These calculated values have been blurred a little, so none is exact

monoclinic ZrO₂, nearest-neighbor Y_Zr–Cl_O pair
functional: approximate HSE
E_b for n-type limit, E_F = E_c (energy released on pairing): 0.3 eV